A fitted model's guesses for possibly hypothetical materials:

* N3 W1 Y1 [C2/c], magnesium dopant on an yttrium site: ML-r2SCAN with HSE06 band edges (remark: further charges may be stable) acceptor ionization energy (0/-1) 0.4 eV
* VC6N4H8Cl2 [P-1]: ML-r2SCAN+rVV10 CBM effective mass 12 m_0